# Values estimated by a neural network for known or invented materials (not first-principles results)

CuFeGaO$_{4}$ (P4$_{1}$22, no. 91) was studied in ML-r2SCAN meta-GGA, where its phonon free energy F$_{ph}$(298 K) equals 42 meV atom⁻¹.
Within ML-r2SCAN meta-GGA, BaCoLa$_{2}$O$_{5}$ (I4/mcm, no. 140) is found to have a phonon free energy F$_{ph}$(298 K) of 4 meV atom⁻¹.
Within ML-r2SCAN meta-GGA, AsNpS$_{4}$ (I4$_{1}$/acd, no. 142) is found to have a phonon free energy F$_{ph}$(298 K) of -16 meV atom⁻¹.
AsS$_{9}$Sc (Pna2$_{1}$, no. 33) was studied in ML-r2SCAN meta-GGA, where its phonon free energy F$_{ph}$(298 K) equals -4 meV atom⁻¹.
AlAsO4 (Cmmm) was studied in ML-r2SCAN meta-GGA, where its phonon free energy F$_{ph}$(298 K) equals 78 meV atom⁻¹.
Within ML-r²SCAN+rVV10, CuS$_{2}$Sb (C2/m, no. 12) is found to have a phonon free energy F$_{ph}$(298 K) of -26 meV atom⁻¹.
Within ML-r2SCAN meta-GGA, RbSe$_{2}$Tm (R$\bar{3}$m, no. 166) is found to have a phonon free energy F$_{ph}$(298 K) of -52 meV atom⁻¹.
AgCoN$_{2}$Sr$_{2}$ (Pmmm, no. 47) was studied in ML-r2SCAN meta-GGA, where its phonon free energy F$_{ph}$(298 K) equals -3 meV atom⁻¹.
Ni$_{3}$S$_{2}$Se (P$\bar{3}$m1, no. 164) was studied in ML-r²SCAN+rVV10, where its phonon free energy F$_{ph}$(298 K) equals -5 meV atom⁻¹.
Within ML-r2SCAN meta-GGA, Al$_{5}$Ca$_{3}$ (Cmcm, no. 63) is found to have a phonon free energy F$_{ph}$(298 K) of -7 meV atom⁻¹.
NaLiCdN4O12 (P21) was studied in ML-r2SCAN meta-GGA, where its phonon free energy F$_{ph}$(298 K) equals 67 meV atom⁻¹.
Within ML-r2SCAN meta-GGA, Al$_{4}$Ge$_{2}$SSe (P$\bar{1}$, no. 2) is found to have a phonon free energy F$_{ph}$(298 K) of 1 meV atom⁻¹.
Mn$_{2}$Sb$_{6}$Ti (C2/m, no. 12) was studied in ML-r²SCAN+rVV10, where its phonon free energy F$_{ph}$(298 K) equals -43 meV atom⁻¹.
Within ML-r²SCAN+rVV10, Cs2AgI3 (Pnma) is found to have a phonon free energy F$_{ph}$(298 K) of -100 meV atom⁻¹.
Within ML-r2SCAN meta-GGA, S$_{6}$SrWZr (P$\bar{3}$1c, no. 163) is found to have a phonon free energy F$_{ph}$(298 K) of -13 meV atom⁻¹.
Cs$_{10}$Se$_{12}$Si$_{5}$Te$_{8}$ (C2/m, no. 12) was studied in ML-r²SCAN+rVV10, where its phonon free energy F$_{ph}$(298 K) equals -61 meV atom⁻¹.
Cd$_{3}$Li$_{2}$O$_{4}$ (R$\bar{3}$m, no. 166) was studied in ML-r2SCAN meta-GGA, where its phonon free energy F$_{ph}$(298 K) equals 19 meV atom⁻¹.
Ca$_{3}$Ni$_{2}$O$_{7}$ (Cmc2$_{1}$, no. 36) was studied in ML-r²SCAN+U, where its phonon free energy F$_{ph}$(298 K) equals 36 meV atom⁻¹.
Cs2Rb4Nb2NiF18 (C2/m) was studied in ML-r2SCAN meta-GGA, where its phonon free energy F$_{ph}$(298 K) equals -10 meV atom⁻¹.
Within ML-r2SCAN meta-GGA, B$_{3}$Mo$_{5}$ (I4/mcm, no. 140) is found to have a phonon free energy F$_{ph}$(298 K) of 31 meV atom⁻¹.
Within ML-r²SCAN+rVV10, NbS2Cl2 (C2/m) is found to have a phonon free energy F$_{ph}$(298 K) of 6 meV atom⁻¹.
Within ML-r²SCAN+rVV10, As$_{2}$Mg$_{17}$N$_{14}$Sr$_{7}$ (Cmm2, no. 35) is found to have a phonon free energy F$_{ph}$(298 K) of 28 meV atom⁻¹.
Within ML-r²SCAN+rVV10, CdHgTe$_{2}$ (Fmmm, no. 69) is found to have a phonon free energy F$_{ph}$(298 K) of -86 meV atom⁻¹.
Within ML-r²SCAN+rVV10, CPt$_{2}$S$_{6}$ (C2/m, no. 12) is found to have a phonon free energy F$_{ph}$(298 K) of 22 meV atom⁻¹.
Within ML-r2SCAN meta-GGA, CaSi$_{2}$Tl$_{2}$ (P$\bar{4}$m2, no. 115) is found to have a phonon free energy F$_{ph}$(298 K) of -47 meV atom⁻¹.
Ti2PaN (I4mm) was studied in ML-r2SCAN meta-GGA, where its phonon free energy F$_{ph}$(298 K) equals 6 meV atom⁻¹.
Ca$_{9}$MgN$_{13}$P$_{2}$Sc$_{3}$ (Pnn2, no. 34) was studied in ML-r2SCAN meta-GGA, where its phonon free energy F$_{ph}$(298 K) equals 46 meV atom⁻¹.
Within ML-r²SCAN+rVV10, Ag$_{2}$HgOSnTe$_{3}$ (Cm, no. 8) is found to have a phonon free energy F$_{ph}$(298 K) of -61 meV atom⁻¹.
Within ML-r²SCAN+U+rVV10, Cl$_{12}$Mn$_{5}$Ni$_{3}$O$_{8}$Sn$_{2}$ (R3c, no. 161) is found to have a phonon free energy F$_{ph}$(298 K) of 6 meV atom⁻¹.
Ba$_{2}$O$_{4}$V (P2$_{1}$/c, no. 14) was studied in ML-r²SCAN+U, where its phonon free energy F$_{ph}$(298 K) equals 7 meV atom⁻¹.
Within ML-r2SCAN meta-GGA, O$_{4}$Pd$_{3}$Tl (Fm$\bar{3}$m, no. 225) is found to have a phonon free energy F$_{ph}$(298 K) of 26 meV atom⁻¹.
Within ML-r²SCAN+U, Ge$_{3}$Ni$_{10}$O$_{16}$ (R$\bar{3}$m, no. 166) is found to have a phonon free energy F$_{ph}$(298 K) of 47 meV atom⁻¹.